Machine-learning estimates, not calculations

ML-estimated DFT-HSE06 predicts that a defect pair of an In atom occupying a Ge lattice site and a Pt atom occupying a Ge lattice site in zinc blende SiGe (compositionally ordered alloy) has an association energy (> 0 is attractive) for (In_{Ge}–Pt_{Ge})⁰ formed from In_{Ge}¹⁻ + Pt_{Ge}¹⁺ of 0.42 eV.

estimated DFT-HSE06 gives a defect pair of a Sc atom occupying a B lattice site and a Be interstitial defect in hexagonal BN an association energy (> 0 is attractive) for neutral pair from neutral constituents of 1.34 eV.

ML-predicted DFT-HSE06 gives Ga on Zn's site next to Te on O's site in wurtzite ZnO (P63mc) an association energy (> 0 is attractive) for Fermi level in the middle of the gap of 0.05 eV.

ML-estimated DFT-HSE06 predicts that Be on C's site next to In on C's site in C (Fd-3m) has an association energy (> 0 is attractive) for (Be_{C}–In_{C})⁰ formed from Be_{C}⁰ + In_{C}⁰ of 6.07 eV.

ML-DFT-HSE06 predicts that a defect pair of an O atom occupying a Si lattice site and a Ti atom occupying a Si lattice site in 4H-SiC (P6_3mc, no. 186) has an association energy (> 0 is attractive) for (O_{Si}–Ti_{Si})⁰ formed from O_{Si}⁰ + Ti_{Si}⁰ of 0.69 eV.

ML-predicted DFT-HSE06 predicts that interstitial H next to interstitial Na in diamond cubic Si (Fd-3m) has an association energy (> 0 is attractive) for Fermi level at the conduction band minimum of 1 eV.

estimated DFT-HSE06 gives a defect pair of a Se atom occupying an O lattice site and a Ta atom occupying a Hf lattice site in HfO2 (Pca2_1, no. 29) an association energy (> 0 is attractive) for (Se_{O}–Ta_{Hf})¹⁻ formed from Se_{O}⁰ + Ta_{Hf}¹⁻ of 0.82 eV.

surrogate DFT-HSE06 gives Y on Ga's site next to a vacancy of N in wurtzite GaN (P63mc) an association energy (> 0 is attractive) for (Y_{Ga}–V_{N})¹⁻ formed from Y_{Ga}⁰ + V_{N}¹⁻ of 0.94 eV.

ML-estimated DFT-HSE06 gives a defect pair of a Lu atom occupying a Ga lattice site and a F interstitial defect in zinc blende GaP an association energy (> 0 is attractive) for (Lu_{Ga}–F_{i})¹⁺ formed from Lu_{Ga}⁰ + F_{i}¹⁺ of 0.45 eV.

ML-DFT-HSE06 predicts that a defect pair of a C atom occupying a Ce lattice site and a H interstitial defect in cubic CeO2 has an association energy (> 0 is attractive) for (C_{Ce}–H_{i})¹⁻ formed from C_{Ce}²⁻ + H_{i}¹⁺ of 1.97 eV.

ML-estimated DFT-HSE06 predicts that a defect pair of a Ge atom occupying a La lattice site and a Zn atom occupying a La lattice site in hexagonal La2O3 has an association energy (> 0 is attractive) for (Ge_{La}–Zn_{La})²⁻ formed from Ge_{La}¹⁻ + Zn_{La}¹⁻ of 0.29 eV.

surrogate DFT-HSE06 gives a defect pair of a Ge atom occupying an Y lattice site and a Sn atom occupying an Y lattice site in cubic Y2O3 an association energy (> 0 is attractive) for Fermi level at the conduction band minimum of -0.5 eV.

estimated DFT-HSE06 gives a defect pair of substitutional N and substitutional Se in diamond-cubic Ge an association energy (> 0 is attractive) for Fermi level at the valence band maximum of 1.29 eV.

ML-DFT-HSE06 gives Si on Zr's site next to interstitial C in monoclinic ZrO2 (P21/c) an association energy (> 0 is attractive) for (Si_{Zr}–C_{i})²⁺ formed from Si_{Zr}⁰ + C_{i}²⁺ of 2.58 eV.

ML-DFT-HSE06 predicts that a defect pair of a Ba atom occupying a Si lattice site and a Zn atom occupying a Si lattice site in β-Si3N4 (P6_3/m, no. 176) has an association energy (> 0 is attractive) for neutral pair from neutral constituents of 1.64 eV.

ML-DFT-HSE06 predicts that a defect pair of a Co interstitial defect and a Na interstitial defect in α-Al2O3 has an association energy (> 0 is attractive) for (Co_{i}–Na_{i})⁴⁺ formed from Co_{i}³⁺ + Na_{i}¹⁺ of -0.9 eV.